MgV2O4(OH)4 [C2] by ML-HSEsol -> heat of formation -1.96 eV/atom
MgHf4O9 [C2/m] by ML-r2SCAN -> heat of formation -3.62 eV/atom
(011) BeZnSi2P4 surface [Pc] by an ML model of the study of adsorption in HSE06 (starting from r²SCAN's structures) -> HSE06 ΔE_ads(Cl) -0.89 eV
Sc2Al2Ga5Ge5 [Pmma] by ML-r2SCAN -> heat of formation -0.23 eV/atom
SrHf0.5Zr0.5O3–Y0.5La0.5ScO3 heterointerface, (001) orientation, at the in-plane lattice constant of GdScO3 by an ML model of a dielectric-dependent hybrid + spin-orbit coupling (remark: this method failed a lab check) -> valence-band offset (SrZr0.5Hf0.5O3 minus La0.5Y0.5ScO3) -0.57 eV
film of crystalline W3Y on amorphous ZrO2 by ML-r2SCAN (remark: a learned potential made the glass; this method failed a lab check) -> Φ_m,eff 3.60 eV
non-crystalline indium-arsenic-selenium (9 at.% In, 19 at.% As and 72 at.% Se) by ML-r²SCAN+rVV10 (remark: a learned potential made the glass) -> Young's modulus 17.0 GPa
NiIn2TiO6 [P-1], temp. 300 K by ML-r²SCAN+U -> lattice thermal conductivity κ_l in the absence of isotopic disorder 7.4 W/m-K
HfN(001) (rock salt structure)/Al3Sc(111) interface by ML-r²SCAN+rVV10 (remark: this method failed a lab check) -> separation work 2.17 J/m^2
PtZn on 3C-SiC(001) by ML-r²SCAN with HSE06 band edges (remark: this method failed a lab check) -> n-SBH 0.72 eV
β-Al1.25In0.25Ga0.5O3/β-Al0.25Ga1.75O3 on β-Al0.75Ga1.25O3(−201) by an ML model of a dielectric-dependent hybrid + spin-orbit coupling (remark: this method failed a lab check) -> valence-band offset (β-Al1.25In0.25Ga0.5O3 minus β-Al0.25Ga1.75O3) -0.04 eV
R-3m CuAlO2(01-12) covered by Pnma P2O5(100) by ML-r²SCAN+rVV10 (remark: this method failed a lab check) -> ideal work of separation (W_sep) 0.29 J/m^2
R-3m MgB9N(0001) covered by P63/mmc BaAgSb(0001) by ML-r²SCAN+rVV10 (remark: this method failed a lab check) -> ideal work of separation (W_sep) 0.98 J/m^2
K2SbAs [Amm2], (010) surface by ML-r2SCAN -> E_vac − E_F 1.95 eV
CdTeO3 [Pbca] by ML-HSE06 -> estimated E_gap 4.48 eV
ErCrO4 [I4122] by ML-HSE06, on the structure from r²SCAN+U -> optical dielectric constant 4.17